Properties predicted by machine learning for real and hypothetical materials (not simulated directly):

In8W7O14S8 in P-6
functional: ML-r²SCAN
incompressibility: 45.6 GPa

Cu24Si7Te in Imm2
functional: ML-GGA-PBEsol
incompressibility: 155 GPa

Cs2TaNbW4Se12 in P-1
functional: ML-r2SCAN+rVV10
incompressibility: 35.2 GPa

In3NaK6Cs2P6 in P3m1
functional: ML-r2SCAN+rVV10
incompressibility: 23.3 GPa

SiGe2Se15 in Im-3
functional: ML-r²SCAN
incompressibility: 17.0 GPa

PtIr4SnMn2 in R-3c
functional: ML-r²SCAN
incompressibility: 238 GPa

MnCaSe2 in P-3m1
functional: ML-r2SCAN+rVV10
incompressibility: 62 GPa

In2TeO6 (indium tellurate) in P321
functional: ML-r²SCAN
incompressibility: 164 GPa

Ir2NbZrHf2 in I-4
functional: ML-r2SCAN+rVV10
incompressibility: 186 GPa

GaPtRhSc in I-4m2
functional: ML-r²SCAN
incompressibility: 179 GPa

Co2MnSe6 in C2/m
functional: ML-r2SCAN+rVV10
incompressibility: 45.7 GPa

Sn5O25As6 in R-3
functional: ML-r²SCAN
incompressibility: 47.4 GPa